Estimated by a model fitted to DFT

[ML-estimated HSE06] 4H-SiC, Cl on C's site next to H on Si's site (remark: shallow levels aren't counted): -1/-2 ionization level above the VBM = 3.03 eV
[ML-HSE06] HfZrO4 [Pc], Cu_Hf-H_i complex, an ordered alloy: binding energy in the neutral charge state = 5.24 eV
[surrogate HSE06] wurtzite GaN, Cd_Ga-La_Ga pair (remark: shallow levels aren't counted): +1/0 thermodynamic level (from VBM) = 0.1 eV
[surrogate HSE06] monoclinic HfO2, N_i interstitial beside an extra, interstitial N atom: energy lowering upon pairing, N_i(+1) + N_i(+1) → N_i–N_i(+2) = 1.54 eV
[ML-HSE06] wurtzite AlN, 1NN complex of Li occupying one Al site with substitutional Si on the N site (remark: shallow levels aren't counted): location of ε(+2/+1) above the valence band edge = 2.03 eV
[ML-estimated HSE06] monoclinic ZrO2, one Si atom in place of a host Zr atom next to the Ba-on-Zr substitution: binding energy, neutral complex from neutral partners = 1.8 eV
[ML-estimated HSE06] α-Al2O3 [R-3c], Nb_Al-Na_i complex: binding energy (positive if they attract) (Nb_Al(-1) + Na_i(-1) → Nb_Al–Na_i(-2)) = 1.6 eV